compound, space group, case, theory, migration energy barrier [eV]
KCoPaO4, Imma, "K migration by the interstitial mechanism, charge: 1, path: the easiest", ML-r²SCAN+U on a learned potential's paths, 0.28
yttrium(III) oxide, "Ia-3, #206", "Y(i) diffusion, ion charge: 3, path: the easiest", ML-HSE06 on a learned potential's paths, 1.68
BaPdP2O8, "C2/m, #12", "Ba vacancy hopping, ion charge: 2, path: the easiest", ML-HSE06 on a learned potential's paths, 1.83
Fe2YCaO6, "Pmn21, #31", "Y(i) diffusion, ion charge: 2, path: the easiest", ML-r²SCAN+U on a learned potential's paths, 1.88